Estimates from a network trained on simulations for known or invented materials (not first-principles results):

With ML-r²SCAN with HSE06's shift, we obtain for amorphous N46La39Bi15 oxide (remark: a learned potential made the glass; this method failed a lab check) an estimated Tauc band gap of 3.97 eV.
With ML-r²SCAN with HSE06 band edges, we obtain for substitutional B on the C site in ordered Al$_2$CSe$_{0.5}$S$_{0.5}$ [I$\bar{4}$] (remark: further charges may be stable) a (1-/0) defect level above the top of the valence band of 1.34 eV.